Within ML-r2SCAN, Ti and Mg on each other's sites in Mg3TiO4 (space group P-3m1) (charge: 0) is found to have an energy cost of swapping two nearby atoms of 0.4 eV.
NdNiB$_{5}$O$_{10}$ (space group Pm, #6) was studied in ML-r²SCAN+U, where its effective hole mass equals 10 m0.
a TaB/Si(111) Schottky junction, with segregated Pt was studied in ML-r2SCAN, where its interface energy equals 1.2 J m-2.
Within ML-r²SCAN+rVV10 with HSE06 band edges, the BeO(11$\bar{2}$0) (P6$_{3}$mc)/CuGaS$_{2}$(110) (I$\bar{4}$2d) heterojunction is found to have a VBO (BeO − CuGaS$_{2}$) of -3.4 eV.
Within ML-r2SCAN, the (11-20) surface of MgPtF6 (space group R-3) (from the bulk band edges) is found to have an ionisation energy of 9.5 eV.
Within ML-r2SCAN, the amorphous HfO$_{2}$–Ti$_{3}$Mg interface (remark: a learned potential made the glass) is found to have an unrelaxed work of adhesion of 3.1 J m-2.
1L antimonene in contact with ZrSiS was studied in ML-r²SCAN+rVV10 with HSE06 band edges (remark: this method failed a lab check), where its electron barrier height equals 1.3 eV.
Within ML-r²SCAN with HSE06 band edges, Sb on Zr's site in Rb2ZrAs2 (space group P42/mcm) (remark: further charges may be stable) is found to have a (+/0) level relative to the valence band maximum of 0.6 eV.